Estimates, from a fitted model

# ML-estimated bulk modulus [GPa]; ML-estimated formation enthalpy [eV/atom]
Yb2Er2Lu2Ge6O21: 146 -2.9
CoPO$_2$Br$_{0.98}$F$_{0.02}$ (#139): 25.4 -1.5
Sb$_2$Te$_{1.88}$O$_{0.12}$Se: 42.0 -0.19
Na$_2$H$_4$O$_3$: 17.9 -1.4
NaLaTe2: 28.0 -1.6
strontium thiogallate (SrGa$_2$S$_4$) (#62): 41.5 -1.4
Rb(FeV$_3$)$_4$: 132 -0.03
GdSiTe3: 30.4 -0.9
BaNd$_2$O$_4$: 105 -3.5
TbGa$_2$W$_2$C: 165 -0.34
SrRu$_4$P$_{12}$: 171 -0.64
Zr$_{2.86}$C$_{3.6}$O$_{0.4}$: 225 -1.1
BaCd$_2$Se$_3$: 41.1 -1.3
LaAl5Si3O15: 181 -3.4
C$_{18}$H$_4$La$_{12}$In: 82 -0.43
chromium sulfide chloride (CrSCl): 20.0 -1.2
LaCl: 55 -1.9
C$_2$Ir: 276 0.34
V$_2$S$_2$O$_3$: 35.8 -1.8
Mg$_{0.49}$Ga$_{0.2415}$Al$_{0.2415}$Ti$_{0.027}$O: 123 -2.8
Sr(FeP$_3$)$_4$ skutterudite: 147 -0.53
LuPd$_2$: 142 -0.9
NdCrSe3: 85 -1.4
Ta$_{0.95}$W$_{0.05}$: 206 -0.01
CoPd$_2$: 182 -0.04
MnCa$_2$S$_4$: 54 -1.6
KLuO$_2$: 91 -3.1
Si$_{0.03}$C$_{0.97}$: 383 0.00
K$_2$NiSe$_2$: 24.7 -0.9
HfSm2MgO6: 155 -3.7
Nd$_{0.1}$Sn$_{0.9}$O$_{1.971}$: 196 -2.1
Ni$_{0.6}$Mg$_{0.4}$O (#225): 176 -2.0